Surrogate-model predictions

{"compound": "trigonal hafnium ditelluride (0001)/tetragonal tantalum dioxide (100) stack", "method": "ML-predicted r2SCAN+rVV10", "work of separation [J/m²]": 0.4}
{"compound": "α-Al(110)/tetragonal yttrium disilicide (103) stack", "method": "ML-predicted r2SCAN+rVV10", "work of separation [J/m²]": 1.4}
{"compound": "cubic yttrium dodecaboride (100)/hexagonal YGa2(10-11) stack", "method": "ML-predicted r2SCAN+rVV10", "work of separation [J/m²]": 2.7}
{"compound": "cubic iron rhodium (100)/C15 NdMg2(100) stack", "method": "ML-predicted r2SCAN+rVV10", "work of separation [J/m²]": 3.1}
{"compound": "orthorhombic CaAg(010)/cubic Co2MnSi(211) stack", "method": "ML-predicted r2SCAN+rVV10", "work of separation [J/m²]": 2.5}
{"compound": "hexagonal ruthenium(10-11)/cubic scandium trialuminide (100) stack", "method": "ML-predicted r2SCAN+rVV10", "work of separation [J/m²]": 4.5}
{"compound": "β-Mo2N(101)/trigonal SrMg2As2(10-11) stack", "method": "ML-predicted r2SCAN+rVV10", "remark": "this method failed a lab check: work of separation", "work of separation [J/m²]": 1.9}
{"compound": "tetragonal Nb5Ge3(101)/orthorhombic BaAg2(011) stack", "method": "ML-predicted r2SCAN+rVV10", "work of separation [J/m²]": 1.7}